Estimates, from a fitted model

For each compound: ML-estimated refractive index; ML-estimated formation enthalpy [eV/atom]; ML-estimated electronic permittivity
Li3Ga0.0472B0.0118SbO4.089, 1.80 -2.12 3.2
NbSe4Tl3, 2.98 -0.58 7.8
K2Si3H4WO12, 1.60 -2.28 2.5
AsFO, 1.71 -1.73 3.0
CuScO3, 2.61 -2.28 6.5
Cs2Mg1.95Zn0.05Cr3O12, 1.85 -2.17 3.3
Li3B2V0.06P2.94H2O13, 1.54 -2.40 2.4
H4Li2O6W, 1.63 -1.72 2.6